| Formula | Functional | Remark | Metal gate effective work function [eV] |
|---|---|---|---|
| a-Al2O3 covered by Y3Nb | ML-r2SCAN | a learned potential made the glass; this method failed a lab check | 3.40 |
| a-Al2O3 covered by crystalline MoZnC2, with 2 O/nm² at the interface | ML-r2SCAN | a learned potential made the glass; this method failed a lab check | 4.04 |